Approximate values: calculated results with some random noise added.

Entry for H in an interstitial position adjacent to a native N interstitial in AlN: approximate HSE E$_{b}$ (neutral defects, positive = bound) = 3.46 eV.
Approximate HSE puts the E$_{b}$ (neutral defects, positive = bound) for In-site Hf adjacent to In-site Hf in ZnGaInO$_{4}$ (P2/m, an ordered alloy) at about 0.38 eV.
The table lists the approximate HSE E$_{b}$ (neutral defects, positive = bound) for Al-site C adjacent to Al-site Zn in sapphire (Al$_{2}$O$_{3}$) as 4.37 eV.
The value we adopt for the approximate HSE E$_{b}$ (neutral defects, positive = bound) of C-site Cl adjacent to a Si-on-C antisite defect in 4H-SiC is about -0.75 eV.
